Machine-learning estimates for possibly hypothetical materials.

[ML-r²SCAN] Al11 Ca3 (space group Immm): formation energy with SOC = -0.2 eV atom⁻¹
[ML-r²SCAN] Ni4GeP3Pt12 (space group P4/mmm): formation energy with SOC = -0.3 eV atom⁻¹